{"compound": "Y5Zn2Sn2", "space_group": "Cmce", "method": "ML-r2SCAN+rVV10", "permittivity at 633 nm (ε1)": -2.2}
{"compound": "HfThGeC", "space_group": "P-6m2", "method": "ML-r2SCAN", "permittivity at 633 nm (ε1)": 3.7}
{"compound": "Mo2AlO", "space_group": "P63/mmc", "method": "ML-r2SCAN", "permittivity at 633 nm (ε1)": 3.1}
{"compound": "La2Zn4Sb3Ge", "space_group": "P-4m2", "method": "ML-r2SCAN", "permittivity at 633 nm (ε1)": 4.3}
{"compound": "Sc2HfC", "space_group": "P63/mmc", "method": "ML-r2SCAN", "permittivity at 633 nm (ε1)": 0.7}
{"compound": "Y2CoTi8", "space_group": "P4/mmm", "method": "ML-r2SCAN", "permittivity at 633 nm (ε1)": 0.8}
{"compound": "NaGeBi3C7", "space_group": "P3m1", "method": "ML-r2SCAN", "permittivity at 633 nm (ε1)": 1.3}
{"compound": "Ba2AuSi2", "space_group": "C2/m", "method": "ML-r2SCAN", "permittivity at 633 nm (ε1)": 4.9}